amorphous SnHfSiTaOx (Sn:Hf:Si:Ta = 44:34:18:4) | ML-r2SCAN+rVV10 (remark: a learned potential made the glass) | formation energy -2.6 eV/atom
Pb4AsNCl2 (P2/m) | ML-DFT-HSE06 | predicted band gap 0.3 eV
Pt2NbTi (P63/mmc), Pt and Ti on each other's sites, charge: 0 | ML-DFT-r2SCAN | energy to exchange two nearby atoms 1.5 eV
strontium gallium fluoride SrGaF5 (P212121) | ML-DFT-HSE06 | predicted band gap 8.5 eV
amorphous Ge–Te–Se–S (52 at.% Ge, 10 at.% Te, 25 at.% Se and 13 at.% S) | ML-r2SCAN+rVV10 (remark: a learned potential made the glass) | density 4.7 g/cm³
strontium silver osmium oxide Sr3AgOsO6 (P1) | ML-DFT-r2SCAN | hole mass 8 m_e
film of W3Be on HfO2, interfacial oxygen 2 nm⁻² | ML-DFT-r2SCAN (remark: a learned potential made the glass; this method failed a lab check) | effective work function 4.0 eV
calcium niobium selenide Ca3Nb2Se7 (I4/mmm) | ML-DFT-r2SCAN | predicted band gap 0.0 eV